Neural-network predictions (not calculations).

crystal; functional; remark; CBO (Zn0.6Ti0.4O1.02N0.25 − InAlAs2) [eV]
a-Zn0.6Ti0.4O1.02N0.25/InAlAs2 insulator-semiconductor interface; ML-r²SCAN with hybrid band edges; "a learned potential made the glass; this method failed a lab check"; 0.70